# Values estimated by a neural network for possibly hypothetical materials (not simulated directly)

ML-DFT-r2SCAN gives Zr2Ir2NbSb (space group I-42d) a static dielectric constant κ of 27.
ML-r2SCAN and r2SCAN+rVV10 gives orthorhombic HfGaSiTe5 (space group P2_12_12_1, orthorhombic) a static dielectric constant κ of 13.
ML-r2SCAN+U, with HSE06's ε∞ predicts that rhombohedral K2Zr(IO3)6 (space group R-3, rhombohedral) has a static dielectric constant κ of 14.
ML-DFT-HSE06 gives Ca3Ba2O2N2 (space group R-3m) a static dielectric constant κ of 39.
ML-DFT-r2SCAN gives orthorhombic YAl2SbO8 (space group Cmmm, orthorhombic) a static dielectric constant κ of 16.
ML-r2SCAN and HSE06 gives triclinic AgB6RuO5 (space group P1, triclinic) a static dielectric constant κ of 7.
ML-DFT-r2SCAN predicts that monoclinic BaP2 (space group C2/m, monoclinic) has a static dielectric constant κ of 18.
ML-DFT-r2SCAN gives orthorhombic YGaF6 (space group Pmmn, orthorhombic) a static dielectric constant κ of 7.
ML-r2SCAN and r2SCAN+rVV10 predicts that rhombohedral AgNdTe2 (space group R-3m, rhombohedral) has a static dielectric constant κ of 20.
ML-DFT-r2SCAN predicts that rhombohedral HfScInS4 (space group R-3m, rhombohedral) has a static dielectric constant κ of 40.
ML-DFT-r2SCAN predicts that Lu6WO12 (space group R-3) has a static dielectric constant κ of 24.
ML-DFT-r2SCAN gives trigonal Li4CoFeS4 (space group P3m1, trigonal) a static dielectric constant κ of 11.
ML-DFT-r2SCAN gives monoclinic Na3CuAg2As2 (space group C2/m, monoclinic) a static dielectric constant κ of 17.
ML-r2SCAN and r2SCAN+rVV10 gives monoclinic Cd2MgTe3 (space group Cc, monoclinic) a static dielectric constant κ of 9.
ML-r2SCAN and r2SCAN+rVV10 predicts that SrLu2S4 (space group Pnma) has a static dielectric constant κ of 14.
ML-r2SCAN and HSE06 predicts that monoclinic YbSb2HO7 (space group C2/c, monoclinic) has a static dielectric constant κ of 11.
ML-DFT-r2SCAN predicts that rhombohedral La2Sm4W3O18 (space group R3m, rhombohedral) has a static dielectric constant κ of 25.
ML-DFT-r2SCAN predicts that triclinic Y2AlAgHg2S7 (space group P-1, triclinic) has a static dielectric constant κ of 16.
ML-r2SCAN and PBEsol+U gives orthorhombic Ac2LaGdHO6 (space group Pnma, orthorhombic) a static dielectric constant κ of 27.
ML-DFT-r2SCAN predicts that tetragonal ZnIn2GeN4 (space group I-4, tetragonal) has a static dielectric constant κ of 12.
ML-r2SCAN, with HSE06's ε∞ predicts that rhombohedral LiSiO3 (space group R3c, rhombohedral) has a static dielectric constant κ of 8.
ML-DFT-HSE06 predicts that tetragonal KTl4InSc4Ge5O20 (space group P-4, tetragonal) has a static dielectric constant κ of 18.
ML-r2SCAN and r2SCAN+rVV10 gives triclinic Al(NO3)2F (space group P-1, triclinic) a static dielectric constant κ of 4.4.
ML-r2SCAN and r2SCAN+rVV10 predicts that orthorhombic TaZn2P3 (space group Cmc2_1, orthorhombic) has a static dielectric constant κ of 14.